Neural-network predictions for materials that may not exist (not calculations).

Task: estimate the ML-r2SCAN+rVV10 result for Ta3B2(111) [P4/mbm] covered by Ti2GaN(0001) [P6_3/mmc], coincidence cell 2 (remark: this method failed a lab check).
Answer: work of interfacial separation 5.29 J m-2

Q: What does an ML model of the study of adsorption in HSE06 (starting from r2SCAN+rVV10's structures) give for the (110) surface plane of cubic SbTaMn2 [Fm-3m, no. 225]?
A: The ΔE_ads(CO) at the HSE06 level is -2.26 eV.

Task: estimate the ML-r2SCAN with hybrid band edges result for a-Mg0.7Hf0.3O1.3 deposited on ML MoSe2 (remark: a learned potential made the glass; this method failed a lab check).
Answer: ΔEc (Mg0.7Hf0.3O1.3 minus MoSe2) 2.64 eV

Q: What does ML-r2SCAN+rVV10 with HSE06 band edges give for Im-3m W(110) on Cmc21 Sr2Nb2O7(010) (remark: this method failed a lab check)?
A: The electron injection barrier is -0.05 eV.

Q: What does ML-r2SCAN+rVV10 give for triclinic B8H22I6N2 [P-1, no. 2]?
A: The estimated energy gap is 3.31 eV.

Q: What does ML-r2SCAN+rVV10 give for the (0001) surface of CsPt2Ga2 [R-3m]?
A: The work function Φ is 1.61 eV.

Q: What does ML-HSE06 + spin-orbit coupling give for In0.4375Al0.5625As/Zn0.625Mg0.375Se on a (001) GaAs substrate (remark: this method failed a lab check)?
A: The CBO (Zn0.625Mg0.375Se relative to In0.4375Al0.5625As) is -0.08 eV.

Task: estimate the ML-r2SCAN+rVV10 with HSE06 band edges result for P63/m Nb3Te4(10-10) on F-43m BeTe(100) (remark: this method failed a lab check).
Answer: electron injection barrier 1.49 eV

Q: What does ML-r²SCAN give for a-Si25.8Mg9.1Ti1.5O63.6 (remark: a learned potential made the glass)?
A: The estimated electronic gap counting tail states is 3.39 eV.

Task: estimate the ML-r²SCAN result for the (10-12) surface plane of trigonal Mg5VO6 [P-3m1, no. 164].
Answer: surface energy γ 1.23 J m-2

Task: estimate the ML-r²SCAN result for Na4As9P3C8O12F36 [Pna21].
Answer: bulk modulus K 9.9 GPa

Task: estimate the ML-r²SCAN result for Zn and Mg on each other's sites in MgCuZn4 [Cmcm] (charge: 0).
Answer: formation energy of a pair of neighbouring anti-site defects 0.41 eV